cubic NaO4V2 in Fd-3m, No. 227 by ML-r2SCAN → energy of the lowest non-ferromagnetic order relative to the ferromagnetic state 14 meV per magnetic atom
trigonal Al3AuZr2 in P-3m1, No. 164 by ML-r2SCAN → reflectance at a wavelength of 633 nm 51 %